# Learned estimates of DFT results for known or invented materials

Q: What does ML-r2SCAN+rVV10 give for TiMgS3 (P21/m) (300 K)?
A: The median velocity of the phonons responsible for heat conduction is 3.1 km/s.